To the reader: each result here is what a machine-learned model estimates the named functional would give, not a calculation or measurement. Some random noise has been added.

When Na at an interstitial site held at the As3V cluster in Si is treated with ML-estimated HSE06, the attachment energy (one extra neutral interstitial joining a neutral cluster, positive if bound) is about 2.4 eV.
The ML-estimated HSE06 value of the pair binding energy (energy of the isolated neutral defects minus that of the neutral pair) for germanium containing vanadium on a host lattice site and a substitutional Fe atom as nearest neighbours is about 2.21 eV.
The ML-estimated HSE06 data give the binding energy (separated minus paired, all defects neutral) for Al occupying one Si site and the F_i defect side by side in silicon as 1.5 eV.
Result for the first-neighbour pair formed by one H atom in place of a host Ge atom and Ta occupying one Ge site in SiGe, ML-estimated HSE06 level, pair binding energy (energy of the isolated neutral defects minus that of the neutral pair): 2.8 eV.
Checked the ML-estimated HSE06 binding energy (drop in energy from two distant neutral defects to one neutral pair) for a substitutional Be atom directly beside the Ti interstitial in silicon and got 2.37 eV.
The ML-estimated HSE06 number for the binding energy of Ba at a site normally held by Ge adjacent to B on the Si sublattice in SiGe, ordered as zinc blende (the real alloy is random) (remark: all defects neutral) is about 1.1 eV.
The ML-estimated HSE06 number for the interstitial-to-cluster binding energy of an extra S atom between lattice sites trapped by the vacancy-dopant cluster As4V in Si (Fd-3m) (remark: all defects neutral) is 1.2 eV.
For a single H interstitial and one Mg atom in place of a host Ge atom in adjacent positions in the germanium lattice, the ML-estimated HSE06 binding energy (energy released when two neutral defects form a neutral pair) is 1.7 eV.
